Rough figures, taken from calculations and perturbed at random

According to approximate HSE06, H_i–Hf_Al in theta-alumina in C2/m has a binding energy (positive if they attract) (Fermi level at mid-gap) of -0.69 eV.

According to approximate HSE06, Mg_Hf–Lu_Hf in m-hafnium oxide (remark: the host may rearrange around Lu_Hf–Mg_Hf(0); the host may rearrange around Mg_Hf(+1)) has a binding energy (positive if they attract) (Lu_Hf(-1) + Mg_Hf(+1) → Lu_Hf–Mg_Hf(0)) of 0.7 eV.

At the approximate r2SCAN level, diffusion of interstitial Au in β-gallium oxide (q=+1) shows a migration barrier (along [0 1 0]) of 0.89 eV.

At the approximate HSE06 level, diffusion of In-site B via In vacancies in InP (indium phosphide) (q=-3) shows a migration barrier (in all three dimensions) of 2.48 eV.

At the approximate r2SCAN level, Br migration by the interstitial mechanism in InGaAs2 in P-4m2 (ordered zinc-blende, charge +1) shows a migration barrier (within the (0 0 1) plane) of 0.74 eV.

According to approximate r2SCAN, Nb migration by the vacancy mechanism in ZrO2 in P21/c (monoclinic, on Zr's site, paired with a vacancy of Zr, charge -3) has a migration barrier (along [0 0 1]) of 3.66 eV.

According to approximate HSE06, O_N–N_O in orthorhombic Si2N2O (disilicon dinitride oxide) in Cmc2_1 has a binding energy (positive if they attract) (N_O(-1) + O_N(-1) → N_O–O_N(-2)) of 0.09 eV.

According to approximate HSE06, H_i–O_S in 2H-tungsten disulfide in P6_3/mmc has a transition level above valence band (+1/0) of 0.91 eV.

According to approximate HSE06, Li_Zn–F_O in monoclinic InGaZnO4 (IGZO) in P2/m (alloy with ordered site occupancy) has a binding energy (positive if they attract) (Fermi level at mid-gap) of 0.92 eV.

At the approximate HSE06 level, a vacancy of Al next to a vacancy of O in rhombohedral LaAlO3 in R-3c shows a transition level above valence band (-2/-3) of 5.25 eV.

At the approximate HSE06 level, Al on C's site next to O on C's site in C in Fd-3m shows a binding energy (positive if they attract) (Al_C(-1) + O_C(-1) → Al_C–O_C(-2)) of 2.99 eV.

According to approximate HSE06, C on O's site next to F on O's site in HfZrO4 in Pc (an ordered alloy) (remark: the host may rearrange around C_O–F_O(+7); C_O–F_O(+7) may not be converged; the host may rearrange around C_O–F_O(+5)) has a transition level above valence band (+7/+5) of 1.91 eV.

According to approximate HSE06, Te on Si's site next to Te on Si's site in diamond cubic Si in Fd-3m has a binding energy (positive if they attract) (Te_Si(+1) + Te_Si(+1) → Te_Si–Te_Si(+2)) of 1.32 eV.

According to approximate HSE06, diffusion of B-site Be via B vacancies in zinc-blende boron nitride (q=-4) (remark: The guest and the vacancy have formal charges of one sign, so they may repel, and be kept together only by the definition) has a migration barrier (in all three dimensions) of 2.98 eV.

At the approximate r2SCAN level, diffusion of interstitial Br in garnet YAG (q=+1) shows a migration barrier (in all three dimensions) of 1.14 eV.

According to approximate r2SCAN, diffusion of Ta-site Cu via Ta vacancies in rock-salt tantalum carbide has a migration barrier (in all three dimensions) of 4.24 eV.